trigonal Na3Sc2AsS9 (P312, No. 149), (2-1-12) facet / ML-r²SCAN / surface energy 0.3 J/m2
Ba3N2 (Fddd), (001) surface / ML-PBEsol / surface energy 0.4 J/m2
orthorhombic Nb3Mo2Mn (Cmmm, No. 65), (1 0 0) facet / ML-r²SCAN / surface energy 2.5 J/m2
cubic BiAsO4 (P213, No. 198), (1 0 0) facet / ML-r²SCAN / surface energy 0.5 J/m2
C6As16 (P63/m), (0001) surface / ML-r²SCAN+rVV10 / surface energy 0.2 J/m2
Li2PdH3 (Immm), (011) surface / ML-r²SCAN / surface energy 0.5 J/m2
monoclinic Al2WO6 (C2/m, No. 12), (1 0 1) facet / ML-r²SCAN / surface energy 1.0 J/m2
monoclinic Zr2TeNi6 (C2/m, No. 12), (4 0 -1) facet / ML-r²SCAN / surface energy 1.7 J/m2
Be2GeC2 (P42/nmc), (102) surface / ML-r²SCAN+rVV10 / surface energy 1.7 J/m2
Ag3Co(CN)6 (P-31m), (0001) surface / ML-r²SCAN / surface energy 0.3 J/m2
monoclinic Sr2Ca3La10S20 (P21/m, No. 11), (0 0 1) facet / ML-r²SCAN+rVV10 / surface energy 0.8 J/m2
hexagonal BaMo6Te3S3 (P-6, No. 174), (0001) facet / ML-r²SCAN+rVV10 / surface energy 0.5 J/m2
monoclinic In2SiS5 (P21, No. 4), (1 0 -2) facet / ML-r²SCAN+rVV10 / surface energy 0.4 J/m2
rhombohedral Zn4As2Se (R3m, No. 160), (11-20) facet / ML-r²SCAN+rVV10 / surface energy 0.6 J/m2
orthorhombic CuGa3O6 (Pmna, No. 53), (1 1 0) facet / ML-r²SCAN / surface energy 1.1 J/m2
HfGe2 (Cmcm), (130) surface / ML-r²SCAN+rVV10 / surface energy 1.4 J/m2